Neural-network predictions for known or invented materials (not simulated directly)

According to ML-DFT-r2SCAN, Sr2GeBiPd16 (C2/m, monoclinic) has a reflectance at a wavelength of 550 nm of 57 %.

According to ML-r2SCAN+rVV10 and r2SCAN, Sb20Te15Se9S6 (I-42m, tetragonal) has a highest polar longitudinal optical phonon frequency of 282 cm-1.

At the ML-DFT-r2SCAN level, Zn3Ag2Ge4 (C2/m, monoclinic) shows a modulus of elasticity of 53 GPa.

According to ML-DFT-r2SCAN, Ca5Sn2Sb (P4/nmm, tetragonal) has a resistivity–mean free path product (ρλ) of 234 ×10⁻¹⁶ Ω m².

According to ML-DFT-r2SCAN, CsAlO2 (C2/c, monoclinic) has a reflectivity below the band gap of 0.062.

According to ML-DFT-r2SCAN, Sc7Ga4Si21Ge3 (R3m, rhombohedral) has a 11 component of the elastic stiffness tensor in Voigt notation of 184 GPa.

At the ML-DFT-r2SCAN level, TbPtF7 (P2_1/c, monoclinic) shows a bulk modulus of 55 GPa.

According to ML-r2SCAN+rVV10, WGeS (P4/nmm) has a cohesive energy per atom of 5.3 eV/atom.

At the ML-r2SCAN+rVV10 level, Sr2SiTe2Se2 (P2_1/m, monoclinic) shows a vibrational free energy at 298 K of -49 meV atom⁻¹.

According to ML-DFT-r2SCAN, CaSiN2 (Cmce, orthorhombic) has a vibrational free energy at 50 K of 88 meV atom⁻¹.

At the ML-DFT-r2SCAN level, Mn2Pd9Ag (P4/mmm, tetragonal) shows a predicted band gap including spin-orbit coupling of 0.0 eV.

At the ML-DFT-r2SCAN level, InIrGeZn2 (I4mm) shows a binding energy per atom relative to free atoms (SOC included) of 3.2 eV/atom.

At the ML-DFT-r2SCAN level, La2Mg4AuRh (Amm2, orthorhombic) shows an interband contribution to ε2 at 0.5 eV of 62.

At the ML-DFT-r2SCAN level, YNiO(PO4) (P1, triclinic) shows a MFA critical temperature Tc of 74 K.

According to ML-DFT-r2SCAN, the V6FeGe (110) surface (Pm-3, cubic) has a direction-averaged surface stress (tensile positive) of 1.5 N/m.

According to ML-DFT-r2SCAN, Pr3Mg7Zn7GaIr7 (Pmmm) has a bandwidth of hyperbolic dispersion of 0.00 eV.

At the ML-DFT-r2SCAN level, Sm2ZrO5 (Pnma, orthorhombic) (evaluated at temperature T = 300 K) shows a 90% quantile of the κL-weighted phonon frequency distribution of 145 cm-1.

At the ML-r2SCAN shifted to the HSE06 gap level, Mn4PS8 (F222, orthorhombic) shows a photon energy hν at the 1 per micron onset of direct absorption of 1.3 eV.

According to ML-r2SCAN+U shifted to the HSE06 gap, CuMn5Cl12 (C2/m, monoclinic) has a photon energy hν at the 1 per micron onset of direct absorption of 2.1 eV.

At the ML-DFT-r2SCAN level, Ag2PdFeF8 (P-1) shows a maximum integrated spin magnetization within an atomic sphere of 3.9 Bohr magnetons.

According to ML-DFT-r2SCAN, Mg2Ni5HB2 (P4/mbm, tetragonal) has a reflectance at a wavelength of 550 nm of 53 %.

According to ML-DFT-r2SCAN, Ta2Cu2Au (P4/mbm, tetragonal) has a reflectance at a wavelength of 650 nm of 52 %.

At the ML-DFT-r2SCAN level, ZrPtMg2 (P-6m2) shows an interband contribution to ε2 at 5 eV of 9.

According to ML-DFT-r2SCAN, ZnZr2Ir6 (C2/m, monoclinic) has a bandwidth of hyperbolic dispersion of 0.00 eV.